ML-r²SCAN gives a neutral Ba vacancy in Ba2Cu3O6Y [#123] (barium chemical potential at its upper limit) a ΔEf of 6.6 eV.
ML-r²SCAN gives a neutral As vacancy in As3C3La8Y4Zn6 [#13] (arsenic chemical potential at its upper limit) a ΔEf of 4.4 eV.